Machine-learning estimates for known or invented materials (not first-principles results)

With ML-r2SCAN with HSE06 band edges, we obtain for a Li atom occupying a Mn lattice site (Li_{Mn}) in Ca₂MnO₃ (calcium manganese oxide) (space group P3̄m1, #164) (Δμ at the growth limit of lowest defect ΔH_f) (remark: further charges may be stable) a formation energy with Fermi level in mid gap of -0.7 eV.
With ML-r2SCAN with HSE06 band edges, we obtain for interstitial F in NiMgGe2O6 (space group C2/c) (in the growth that favours it most) (remark: further charges may be stable) a formation energy with Fermi level in mid gap of 2.8 eV.